Values estimated by a neural network for known or invented materials

SrHf0.5Ge0.5O3/KTaO3 on SrTiO3(001) | an ML model of a dielectric-dependent hybrid + SOC (remark: this method failed a lab check) | barrier height for electrons going from SrHf0.5Ge0.5O3 to KTaO3 -3.1 eV
SrScBO4 (Pnma), T = 300 K | ML-r2SCAN+U | kL (no isotope scattering) 4 W m⁻¹ K⁻¹
two-layer GeC2Se2O6F6 slab | ML-r2SCAN+rVV10 (remark: this method failed a lab check) | separation work 0.18 J m-2
Pnnm Pd2B(010) on P63mc AlN(11-20), fit 2 | ML-r2SCAN+rVV10 with HSE06 band edges (remark: this method failed a lab check) | Schottky barrier Φn 3.2 eV
Li4Ag4Bi (I4/mmm), (211) facet | ML-r²SCAN | work function Φ 3.5 eV
Zr3BN (Cmcm) | ML-r²SCAN | mean linear CTE at 300 K 6 ppm/°C
Ba2Ge3O8 (P21/c), neutral O vacancy, O-rich | ML-HSE06 | ΔEf 2.9 eV
NdCoO3 (Pnma) | ML-r2SCAN+U | hole effective mass mh* 4 m0
Cs3AlAs2 (Ibam), (121) facet, from the bulk band edges | ML-r²SCAN | ionisation energy 1.8 eV
crystalline Hf3MoC4–HfSiO4 interface | ML-r²SCAN (remark: a learned potential made the glass; this method failed a lab check) | gate electrode EWF 4.4 eV
amorphous Ti–Ca–O (29.1 at.% Ti, 6.4 at.% Ca and 64.5 at.% O) | ML-r2SCAN+rVV10 (remark: a learned potential made the glass) | formation energy E_f -3.3 eV/atom
monolayer PtTe2 on Y(0001) | ML-r2SCAN+rVV10 with HSE06 band edges (remark: this method failed a lab check) | Schottky barrier Φn 1.0 eV